Estimates from a network trained on simulations for materials that may not exist.

We ran ML-r²SCAN with HSE06 band edges on interstitial phosphorus in Sr₂LaPaP₄ [P2/m] (in the growth that favours it most) (remark: further charges may be stable) and found that its defect formation energy with EF halfway between the VBM and CBM is 1.63 eV. When I-42d CuGaS2(101) on F-43m CdS(110) is calculated with ML-r²SCAN+rVV10 (remark: this method failed a lab check), the work of separation W_sep is 0.66 J/m2.